Predictions of a model fitted to DFT for materials that may not exist:

glassy Zn24.5Si17O58.5 by ML-r2SCAN meta-GGA (remark: a learned potential made the glass) => low-frequency dielectric constant 8
cubic SnTi2V (Fm-3m, #225) by ML-r2SCAN meta-GGA => ΔHf -0.2 eV atom⁻¹
tetragonal SnTa5 (P4/nmm, #129) by ML-r2SCAN meta-GGA => G-modulus 62 GPa
monoclinic Ga2PdS4SiSn (Cc, #9) by ML-r2SCAN meta-GGA => directionally averaged lattice thermal conductivity κl at 300 K for a monoisotopic composition (Peierls–Boltzmann equation, r2SCAN) 3.0 W/m·K
Tl4Nb2S11 (C2) by ML-r2SCANh => ΔHf -0.6 eV atom⁻¹
hexagonal AsCaPd (P63/mmc, #194) by ML-HSE06 hybrid DFT => estimated VBM–CBM gap 0.0 eV
glassy silicon-arsenic-selenium-sulfur (9 at.% Si, 51 at.% As, 18 at.% Se and 22 at.% S) by ML-r2SCAN+D3 (remark: a learned potential made the glass) => formation energy per atom -0.1 eV atom⁻¹
amorphous Ga32Sb9S47Se12 by ML-r2SCAN+D3 (remark: a learned potential made the glass) => estimated band gap Eg excluding band-tail states 2.1 eV
monoclinic CuHfSe3Zn (Cm, #8), (010) surface plane by ML-BEEF-vdW, on RPBE's structures => energy of adsorption Ead of chlorine at the BEEF-vdW level -1.7 eV
junction between In0.5Ga0.5P and In0.1875Ga0.8125As0.875Sb0.125, coherently strained to (001)-oriented GaAs by ML-HSE06 with spin–orbit coupling (remark: this method failed a lab check) => band offset CBM(In0.1875Ga0.8125As0.875Sb0.125) − CBM(In0.5Ga0.5P) -0.4 eV
MgAl on amorphous HfO2 by ML-r2SCAN meta-GGA (remark: a learned potential made the glass) => unrelaxed interfacial separation energy per unit area 2.0 J m-2
monoclinic Cu8Ge4Mg4SbTe15 (Cm, #8), (11-1) surface plane by ML-r2SCAN meta-GGA => surface energy γ 0.3 J m-2
AlIn2O4Br (P4/mmm) by ML-r2SCAN meta-GGA => static dielectric constant κ 11
amorphous Sb16Se30Te54 by ML-r2SCAN+D3 (remark: a learned potential made the glass) => formation energy per atom 0.0 eV atom⁻¹
monoclinic AuHfNaO3 (C2/m, #12) by ML-r2SCAN meta-GGA => electron effective mass 0.6 m_e
interface between Ir (111) and LaAlO3 (10−10) by ML-r2SCAN+rVV10 (remark: this method failed a lab check) => interfacial work of separation 1.1 J m-2
SiHfSe4 (I-4) by ML-r2SCAN+rVV10 => G-modulus 12 GPa
amorphous Ge69Cu18Al13 oxynitride with 46% N by ML-r2SCAN meta-GGA (remark: a learned potential made the glass) => low-frequency dielectric constant 11
NaYbMo2O8 (I-4), Yb migration by the vacancy mechanism, charge: 3, path: the easiest by ML-r2SCAN on a learned potential's paths => migration barrier 2.5 eV
monoclinic Ba6Ir3O21Pd3VZn (C2/c, #15), 300 K by ML-r2SCAN+U => isotope-pure lattice thermal conductivity (LTC) 2.2 W/m·K
rhombohedral BaNaO6Ta2 (R-3, #148) by ML-DFT (PBEsol) => estimated VBM–CBM gap 0.0 eV
hexagonal Mn4Mo3N9 (P63/mmc, #194) by ML-r2SCAN meta-GGA => G-modulus 132 GPa
cubic B5Cu3Sb2Te6 (I-43m, #217), (110) surface plane by ML-r2SCAN+rVV10 => surface energy γ 0.7 J m-2
glassy Hf20.7Sr8.1Al5.5Zr2.6O63 by ML-r2SCAN+rVV10 (remark: a learned potential made the glass) => elastic modulus (E) 114 GPa